Surrogate-model predictions

Calculations on the Ta-ended TaN(0001) (tungsten carbide structure)–Pt(111) interface with surrogate r²SCAN+rVV10 (remark: this method has passed no lab check, and failed one on pairs that react) yield a separation work of 6.4 J m-2. With surrogate r²SCAN+rVV10, we obtain for CoCr2O4(100) on top of ScF3(100) an ideal work of separation (W_sep) of 2.1 J m-2. With surrogate r²SCAN+rVV10, we obtain for TiC(100) on top of ScPt(111) an ideal work of separation (W_sep) of 2.3 J m-2. Calculations on cubic La(100) on top of YCu5(10-10) with surrogate r²SCAN+rVV10 yield an ideal work of separation (W_sep) of 2.4 J m-2. Calculations on Ta5N6(0001) on top of AlN(10-10) with surrogate r²SCAN+rVV10 (remark: this method failed a lab check: work of separation) yield an ideal work of separation (W_sep) of 2.5 J m-2. Calculations on P6/mmm LaGa2(10-11) on P6/mmm LaCu2(10-10) with surrogate r²SCAN+rVV10 yield an ideal work of separation (W_sep) of 2.4 J m-2. With surrogate r²SCAN+rVV10, we obtain for Pm-3m HfRu(110) on P63/mmc MnAs(10-11) an ideal work of separation (W_sep) of 3.1 J m-2. Calculations on CoSn2(100) on top of Y5Si3(10-10) with surrogate r²SCAN+rVV10 yield an ideal work of separation (W_sep) of 2.5 J m-2. With surrogate r²SCAN+rVV10, we obtain for Ti2GaN(0001) on top of Bi2O2Te(103) (remark: this method failed a lab check: work of separation) an ideal work of separation (W_sep) of 3.7 J m-2. With surrogate r²SCAN+rVV10, we obtain for Pt2Si(112) on top of Zn(10-10) an ideal work of separation (W_sep) of 2.4 J m-2. Calculations on YPt3(110) on top of V2C(110) with surrogate r²SCAN+rVV10 yield an ideal work of separation (W_sep) of 5.7 J m-2. With surrogate r²SCAN+rVV10, we obtain for Pm-3m SrTl(110) on Pnma NiSi(001) an ideal work of separation (W_sep) of 2 J m-2. With surrogate r²SCAN+rVV10, we obtain for NiAs(10-10) on top of ScNiSb(110) (remark: this method failed a lab check: work of separation) an ideal work of separation (W_sep) of 1.9 J m-2. Calculations on Cu3Al(001) on top of GeAsSe(001) with surrogate r²SCAN+rVV10 (remark: this method failed a lab check: work of separation) yield an ideal work of separation (W_sep) of 0.7 J m-2. With surrogate r²SCAN+rVV10, we obtain for hexagonal La(0001) on top of Na2HgO2(001) (remark: this method failed a lab check: work of separation) an ideal work of separation (W_sep) of 3.8 J m-2. With surrogate r²SCAN+rVV10, we obtain for PtGe2(010) on top of LaN(100) (remark: this method failed a lab check: work of separation) an ideal work of separation (W_sep) of 1.5 J m-2. With surrogate r²SCAN+rVV10, we obtain for Ni2Si(101) on top of PtGe(001) an ideal work of separation (W_sep) of 2.8 J m-2. With surrogate r²SCAN+rVV10, we obtain for Pm-3m Ni3Si(100) on Fddd TiSi2(010) an ideal work of separation (W_sep) of 4.3 J m-2. With surrogate r²SCAN+rVV10, we obtain for CoGe(100) on top of Al(111) an ideal work of separation (W_sep) of 2.8 J m-2. Calculations on NiB(111) on top of TaNi3(001) with surrogate r²SCAN+rVV10 yield an ideal work of separation (W_sep) of 4.1 J m-2. With surrogate r²SCAN+rVV10, we obtain for Pnma PdSi(011) on Fm-3m TbTe(100) an ideal work of separation (W_sep) of 1.4 J m-2. With surrogate r²SCAN+rVV10, we obtain for Zr3O(10-11) on top of MgS(100) (remark: this method failed a lab check: work of separation) an ideal work of separation (W_sep) of 1.2 J m-2. Calculations on the C(001) (diamond structure)–Cu(111) interface with surrogate r²SCAN+rVV10 (remark: this method failed its lab check) yield a separation work of 2.7 J m-2. Calculations on PrPt2(110) on top of Cu2HgGeS4(110) with surrogate r²SCAN+rVV10 (remark: this method failed a lab check: work of separation) yield an ideal work of separation (W_sep) of 2.3 J m-2. With surrogate r²SCAN+rVV10, we obtain for W2C(111) on top of ErMg(100) an ideal work of separation (W_sep) of 3.8 J m-2. With surrogate r²SCAN+rVV10, we obtain for Fm-3m TiC(100) on Pnnm CaCl2(110) (remark: this method failed a lab check: work of separation) an ideal work of separation (W_sep) of 0.3 J m-2. Calculations on Ag3Sn(100) on top of MgPd(110) with surrogate r²SCAN+rVV10 yield an ideal work of separation (W_sep) of 2.1 J m-2. With surrogate r²SCAN+rVV10, we obtain for Pm-3m Sc3InN(100) on Fm-3m Al(100) an ideal work of separation (W_sep) of 2.4 J m-2. With surrogate r²SCAN+rVV10, we obtain for Ca(100) on top of Ti3InN(100) an ideal work of separation (W_sep) of 1.4 J m-2. With surrogate r²SCAN+rVV10, we obtain for Pnma ThS2(100) on F-43m AlSb(100) an ideal work of separation (W_sep) of 0.9 J m-2. Calculations on Os(0001) on top of MgWO4(110) with surrogate r²SCAN+rVV10 (remark: this method failed a lab check: work of separation) yield an ideal work of separation (W_sep) of 1.3 J m-2. With surrogate r²SCAN+rVV10, we obtain for I4/mcm Cr5B3(101) on Pm-3m KMgH3(100) (remark: this method failed a lab check: work of separation) an ideal work of separation (W_sep) of 1.2 J m-2.